Every entry in this file is a machine-learned estimate of what the listed functional would return, not a calculated or measured result. Some random noise has been added.

For a system consisting of interstitial S added to a monovacancy with three Te substituted in its first shell in diamond cubic silicon (remark: all defects neutral), the estimated HSE06 interstitial-to-cluster binding energy is 1.5 eV.
The estimated HSE06 number for the association energy for neutral pair from neutral constituents (isolated defects minus complex) of a complex of a ruthenium atom occupying a germanium lattice site and a hydrogen atom occupying a germanium lattice site (RuGe–HGe) in zinc blende Si0.5Ge0.5 (F-43m, atomically ordered alloy) is 0.75 eV.
The binding energy (positive if they attract) (between neutral defects) obtained with estimated HSE06 for the Znᵢ–Cuᵢ pair in Si-I is 1.0 eV.
Estimated interstitial detachment energy (cost of moving the added interstitial far from the cluster, all species neutral) for interstitial vanadium trapped by a monovacancy with three As substituted in its first shell in Ge (germanium) (estimated HSE06): about 2.5 eV.
The value we adopt for the estimated HSE06 Eb (neutral defects, positive means attraction) of the complex formed by an iron interstitial and a sodium interstitial (Fe_i–Na_i) in zinc-blende Si0.5Ge0.5 (chemically ordered alloy) is about 1.4 eV.
For a layer of Pt(001) on a substrate of O-terminated PdCoO2(0001) with F at 0.82 monolayer coverage sandwiched between them (remark: this method has passed no lab check, and failed one on pairs that react), estimated r2SCAN+rVV10 gives the relaxed work of adhesion as 0.34 J m-2.
The predicted neutral binding energy (referenced to the two isolated neutral defects, positive if pairing is favoured) for the nearest-neighbour pair of an extra F atom on the monolayer and a single Cr adatom in single-layer WSe2, using estimated HSE06, is 3.58 eV.
For an overlayer of Nb(110) on BaF2(110) with H impurities at 4.5e14 cm⁻² at the buried interface (remark: this method failed a lab check: a work of adhesion's change between two substrates), we find the estimated r2SCAN+rVV10 work of separation (relaxed, with the impurity staying on whichever surface gives the lower energy) to be 0.47 J m-2.
The estimated r2SCAN prediction for the interface segregation energy (lowest-energy interface site minus semiconductor bulk site) of Te on a host lattice site placed at the Re (hcp)-on-Ge(001) interface (remark: an idealized interface) is -1.9 eV.
Checked the estimated HSE06 binding energy (positive if they attract) (between neutral defects) for Be on Sn's site next to interstitial B in alpha-SnO (P4/nmm) and got 0.7 eV.
For reference, the estimated HSE06 pair binding energy for neutral pair from neutral constituents (positive if bound) for a pair made of a selenium dopant on an antimony site and a nitrogen dopant on an antimony site ($\mathrm{Se_{Sb}}$–$\mathrm{N_{Sb}}$) in gallium antimonide-I is about 0.66 eV.
Estimated HSE06 predicts the binding energy (positive if they attract) (between neutral defects) for the Cd-Ru pair (Cd$_\text{Si}$–Ru$_\text{i}$) in zinc-blende SiGe (ordered alloy) to be 1.7 eV.
We consider one Cl atom in an interstitial position added to a cluster of two N substituted next to a vacancy in diamond-cubic germanium (Fd3̄m), for which the estimated HSE06 interstitial trapping energy (energy before capture minus energy after, neutral charge states throughout) is 3.8 eV.
For a cluster of two C substituted next to a vacancy in Si after capturing one Al atom in an interstitial position (remark: all defects neutral), the incremental interstitial binding energy expected from estimated HSE06 is 6.1 eV.
Q: What is the estimated HSE06 binding energy (positive if they attract) (between neutral defects) for the Mg-Nb pair (Mg_Si–Nb_Ge) in zinc-blende SiGe (an ordered alloy)? A: 2.3 eV.
The binding energy (positive if they attract) (between neutral defects) that estimated HSE06 assigns to In on Ge's site next to Mn on Ge's site in zinc-blende SiGe (F-43m, an ordered alloy) is 0.37 eV.
